Estimates, from a fitted model

Columns: ML-estimated bulk modulus [GPa]; ML-estimated thermal conductivity λ [W/(m K)]
Zn₂.₃₃Fe₀.₆₇O₄ is 160 3.52
K₃PN₃O₉F₃ is 18 1.01
Fe₂.₅₁Ni₀.₄₉P is 170 6.0
Y₄SnP₂O₁₃ is 140 2.56
AuMo₂ is 240 38.9
Hf₀.₈₅Ti₀.₁₅ is 110 19.8
Li₂CoO₄ is 67 3.25
BaMgPr₄O₈ is 120 1.92